H₁₇C₁₈Br₃N₆O₅ (P1̄, #2), paired H-on-N and N-on-H antisites, charge: 0 by ML-r2SCAN -> energy required to interchange two atoms on nearby lattice sites 0.84 eV
Rb₂Mo₃O₁₂Te (P31c, #159), paired Te-on-Mo and Mo-on-Te antisites, charge: 0 by ML-r2SCAN -> energy required to interchange two atoms on nearby lattice sites 1.89 eV
ordered Ge₀.₂₅Si₀.₇₅ (Pna2₁, #33), paired Ge-on-Si and Si-on-Ge antisites, charge: 0 by ML-r2SCAN -> energy required to interchange two atoms on nearby lattice sites -0.02 eV
HoCoGe (Pnma), Ge and Ho on each other's sites, charge: 0 by ML-r2SCAN -> energy required to interchange two atoms on nearby lattice sites 3.92 eV